Task: estimate the ML-r2SCAN+rVV10 with HSE06 band edges result for MgGeN2(010) on a Sb2S3(100) substrate.
Answer: CBO (MgGeN2 − Sb2S3) 1.27 eV

Q: What does ML-r2SCAN+U give for Pr2BiNiO6 (P21/c) (remark: 4f moments left out)?
A: The spontaneous magnetization is 0.068 T.

Task: estimate the ML-r2SCAN+U shifted to the HSE06 gap result for KNi2H3S2O10 (C2/m).
Answer: ideal PCE at 0.5 μm absorber thickness (direct transitions only) 0.0 %

Q: What does ML-DFT-r2SCAN give for LaGdO3 (P21/m)?
A: The DOS effective mass m_d* of the conduction band is 0.65 m₀.

Task: estimate the ML-r2SCAN+rVV10 result for ordered Sb2Te1.5S1.5 (R3m).
Answer: net magnetic moment μ 0.000 μB/atom

Q: What does ML-r2SCAN+rVV10 give for CaYCuSe3 (P21/m)?
A: The Θ_D is 265 K.

Q: What does ML-DFT-r2SCAN give for Zr2Ir2Au (I4/m)?
A: The wavelength of the dip in R(λ) is 513 nm.

Q: What does ML-DFT-r2SCAN give for BaAuPb (P63/mmc)?
A: The wavelength of the dip in R(λ) is 428 nm.